Learned estimates of DFT results for possibly hypothetical materials (not calculations).

MgZn7O8 (Cm), Cr on Mg's site by ML-r²SCAN with HSE06 band edges (remark: further charges may be stable) => trap level E_t − E_v (+1/0) 2.71 eV
orthorhombic V2MoO8(010)/cubic MgSe(100) interface by ML-r²SCAN+rVV10 with HSE06 band edges => valence band offset ΔE_v (positive if lower in MgSe) -1.60 eV
film of V3Pt on AlGaSb2(110) by ML-DFT (r2SCAN) => specific interfacial energy 0.88 J m-2
sodium calcium uranium oxide (Na2CaU3O11) (R-3c), at 300 K by ML-r²SCAN+U => κ_L (isotopically pure) 2.45 W/(m K)
single-layer BiOI supported on Hf(10-10) by ML-r²SCAN+rVV10 with HSE06 band edges (remark: this method failed a lab check) => electron injection barrier -0.70 eV
TiVS4 homobilayer by ML-r²SCAN+rVV10 (remark: this method failed a lab check) => separation energy per unit area 0.345 J m-2
InGaAs (In content 37.5%)/AlAsP (P content 12.5%) heterojunction on InP(001) by ML-HSE06+SOC (remark: this method failed a lab check) => conduction band offset ΔE_c (positive if lower in In0.375Ga0.625As) 0.53 eV
rhombohedral Cr2O3(01-12)/rhombohedral LaAlO3(0001) interface by ML-r²SCAN+rVV10 (remark: this method failed a lab check) => work of separation per unit area 1.73 J m-2
cubic Rb2O(100)/cubic RbBr(100) interface by ML-r²SCAN+rVV10 with HSE06 band edges => valence band offset ΔE_v (positive if lower in RbBr) 3.59 eV
rhombohedral Bi(0001)/tetragonal SmSF(001) by ML-r²SCAN+rVV10 with HSE06 band edges (remark: this method failed a lab check; 4f levels left out) => electron injection barrier -0.09 eV
K2La3InGeN (I4/mmm), v_Ge⁰, Ge-rich by ML-DFT (r2SCAN) => E_form 2.46 eV
a-Sn60Ga32Ge8 by ML-r²SCAN+rVV10 (remark: a learned potential made the glass) => ΔE_f 0.17 eV atom⁻¹
Na3IrRhCl7F3 (P3) by ML-PBEsol+U => static ε_r 6.08
amorphous SiO2/HfO2 with an oxide layer of 75% Zr and 25% U by ML-DFT (r2SCAN) (remark: a learned potential made the glass; this method failed a lab check; the HfO2 is largely crystalline) => shift in threshold voltage -0.145 V
gallium aluminum nitride (GaAlN2) (Pmc2_1), Ag_Al by ML-DD-RSH-CAM (remark: further charges may be stable) => trap level E_t − E_v (+1/0) 1.06 eV
SiAs homobilayer by ML-r²SCAN+rVV10 (remark: this method failed a lab check) => separation energy per unit area 0.257 J m-2
intermetallic HfNbAl2 (P4/mmm), Nb and Hf on each other's sites, charge: 0 by ML-DFT (r2SCAN) => total energy change on exchanging the positions of two nearby atoms 0.29 eV
CaHPO3·H2O (P2_1/c) by ML-hybrid DFT (HSE06) => ε_inf 2.48
silver sulfide (Ag2S) (P4_32_12) by ML-hybrid DFT (HSE06) => ε_inf 7.72
intermetallic MgHfAu2 (P4/mmm) by ML-DFT (r2SCAN) => modulus of rigidity (G) 40.8 GPa
strontium calcium zirconium oxide (SrCaZr2O6) (Cmmm), v_Sr, in the growth that favours it most by ML-r²SCAN with HSE06 band edges (remark: further charges may be stable) => formation energy for E_F in the middle of the band gap 0.32 eV
barium lead germanide (BaPbGe) (P2/m) by ML-DFT (r2SCAN) => intrinsic resistivity at 300 K 91 uOhm cm
SrHfO3(001) (orthorhombic perovskite type) with a Li(110) overlayer by ML-r²SCAN+rVV10 with HSE06 band edges => electron injection barrier 0.92 eV
non-crystalline Si0.84La0.13Ti0.03O1.008N0.618 by ML-hybrid DFT (HSE06) (remark: a learned potential made the glass) => estimated bandgap with tail states 3.72 eV